Predictions of a model fitted to DFT for possibly hypothetical materials (not first-principles results)

ScTaMnFeSi₂ (space group Pmc2₁) / ML-DFT (r2SCAN) / bare plasma frequency ωpl 1.8 eV
PbTiO3/LaScO3 on SrTiO3(001) / an ML model of a dielectric-dependent hybrid+SOC (remark: this method failed a lab check) / valence band offset Ev(PbTiO₃) − Ev(LaScO₃) 1.1 eV
amorphous Si50Ti34Ge16 oxide / ML-r2SCAN+rVV10 (remark: a learned potential made the glass) / mass per unit volume 2.9 g cm⁻³
La₄Au (space group I4/mmm), (001)-oriented surface / ML-DFT (r2SCAN) / workfunction 3.0 eV